Machine-learning estimates for real and hypothetical materials (not calculations)

With ML-r2SCAN meta-GGA, we obtain for Ca3MoN4 (Pmn2_1) an ε(0) of 10.8.
Calculations on CdMg3Si4As8 (P-4) with ML-r2SCANh yield an ε(0) of 10.9.
Calculations on MgZn3S4 (R3c) with ML-r2SCAN meta-GGA yield an ε(0) of 8.0.
Calculations on LiErSiO4 (Pnma) with ML-r2SCAN meta-GGA yield an ε(0) of 10.6.
Calculations on CaMn2F6 (P6_3mc) with ML-r2SCAN+U and HSE06 yield an ε(0) of 7.9.
With ML-r2SCAN and PBEsol+U, we obtain for InCrSe3 (Pnma) an ε(0) of 12.1.
Calculations on cubic Mg3B7O13Br boracite with ML-r2SCAN meta-GGA yield an ε(0) of 8.5.
With ML-r2SCAN and r2SCAN+rVV10, we obtain for ZnMg2Te3 (Cmc2_1) an ε(0) of 8.1.